Estimates, from a fitted model

Columns: ML-estimated energy gap [eV]; ML-estimated bulk modulus [GPa]; ML-estimated ΔH_f [eV/atom]
AlH6Sm 3.1, 60, -0.31
AsInTeZn 1.1, 53, -0.43
BaAg3H2SeCF 2.2, 42, -0.70
K2O11Se2Te2 3.1, 43, -1.31
CaFe2Sb1.84As0.16 0.12, 60, -0.41
BiFeO9S3 2.6, 42, -1.41
K2Hg3Sn0.7Ge1.3S8 2.6, 25, -0.65
ClHHg 4.4, 14, -0.40